Estimates, from a fitted model

For each compound: ML-estimated enthalpy of formation ΔH_f [eV/at.]; ML-estimated Young's modulus [GPa]; ML-estimated shear modulus μ [gigapascals]; ML-estimated linear thermal expansion coefficient [10⁻⁶/K]; ML-estimated volume per atom [Å^3]
Ni2O6 = -0.46 150 60 14.5 9.9
WSeO4 = -1.56 69 27.2 14.3 14.3
InH3N2 = -0.12 55 21.7 16.4 10.8
GaO [Fm-3m, cubic] = -1.92 120 45.3 11.0 13.2
NaBrF4 = -1.63 25 9.7 42.2 15.2
Eu2S3 = -2.18 80 33.7 13.8 22
PrGdSO2 = -3.56 150 58 9.6 17.9
AlBr3N2 = -0.76 14 5.6 29.6 28
K2Se5 = -0.63 25 9.5 31.9 30
LiRh2 = -0.09 140 53 12.5 14.5
Mn8Zr5 = -0.22 160 65 12.7 15.8
Ca3MgIn2GeTe8 = -0.99 42 16.4 14.9 31
Rb2NaLaCl6 [Fm-3m, cubic] = -2.44 24 9.3 30.7 32
Mg3NiO4 = -2.63 280 116 11.6 9.3
PrSb3O9 = -2.07 180 72 6.5 12.8
PrIF = -2.76 39 15.4 20.6 27